Predictions of a model fitted to DFT for real and hypothetical materials (not first-principles results)

Task: estimate the ML-r2SCAN result for a neutral tellurium monovacancy in PaScTe4 (space group C2/c).
Answer: total magnetic moment difference (cell with one vacancy minus perfect cell) 0.164 Bohr magnetons

Task: estimate the ML-r2SCAN result for a neutral O vacancy in Sr8MgGa3Nb4O24 (space group Pm-3m).
Answer: total magnetic moment difference (cell with one vacancy minus perfect cell) -0.037 Bohr magnetons

Task: estimate the ML-r2SCAN result for a neutral Si vacancy in LiSiAsTe (space group R3m).
Answer: total magnetic moment difference (cell with one vacancy minus perfect cell) -0.004 Bohr magnetons

Q: What does ML-r2SCAN give for a neutral carbon monovacancy in FeTa2C3 (space group P-62m)?
A: The total magnetic moment difference (cell with one vacancy minus perfect cell) is 0.026 Bohr magnetons.

Q: What does ML-B3LYP give for a neutral oxygen monovacancy in In2VO8P (space group Amm2)?
A: The total magnetic moment difference (cell with one vacancy minus perfect cell) is 0.000 Bohr magnetons.

Q: What does ML-r2SCAN give for a neutral rhodium monovacancy in NpRh2Tl2S6 (space group C2/m)?
A: The total magnetic moment difference (cell with one vacancy minus perfect cell) is 0.763 Bohr magnetons.

Task: estimate the ML-r2SCAN result for a neutral ruthenium monovacancy in RhRuScSb (space group F-43m).
Answer: total magnetic moment difference (cell with one vacancy minus perfect cell) -1.767 Bohr magnetons

Q: What does ML-r2SCAN+rVV10 give for a neutral Cu vacancy in Cu2SiGeS2 (space group Cmc21)?
A: The total magnetic moment difference (cell with one vacancy minus perfect cell) is -0.001 Bohr magnetons.

Task: estimate the ML-r2SCAN result for a neutral O vacancy in Cs5Mn6O16 (space group R32).
Answer: total magnetic moment difference (cell with one vacancy minus perfect cell) 1.201 Bohr magnetons

Task: estimate the ML-r2SCAN result for a neutral oxygen monovacancy in RuY2O6 (space group P321).
Answer: total magnetic moment difference (cell with one vacancy minus perfect cell) 1.988 Bohr magnetons

Task: estimate the ML-r2SCAN result for a neutral chlorine monovacancy in Ca2AsCl (space group R-3m).
Answer: total magnetic moment difference (cell with one vacancy minus perfect cell) 0.966 Bohr magnetons

Q: What does ML-r2SCAN give for a neutral oxygen monovacancy in Cu2Ac5O12 (space group C2/m)?
A: The total magnetic moment difference (cell with one vacancy minus perfect cell) is 0.001 Bohr magnetons.

Task: estimate the ML-r2SCAN result for a neutral Pt vacancy in Li3Pt (space group Fm-3m).
Answer: total magnetic moment difference (cell with one vacancy minus perfect cell) -0.001 Bohr magnetons

Q: What does ML-r2SCAN give for a neutral nitrogen monovacancy in MoMnN2 (space group P63/mmc)?
A: The total magnetic moment difference (cell with one vacancy minus perfect cell) is 0.565 Bohr magnetons.

Task: estimate the ML-r2SCAN+U result for a neutral oxygen monovacancy in Ni5ZrO10Ac2 (space group Pmc21).
Answer: total magnetic moment difference (cell with one vacancy minus perfect cell) -0.002 Bohr magnetons

Task: estimate the ML-r2SCAN result for a neutral Fe vacancy in Fe5Ta7 (space group C2/m).
Answer: total magnetic moment difference (cell with one vacancy minus perfect cell) 0.482 Bohr magnetons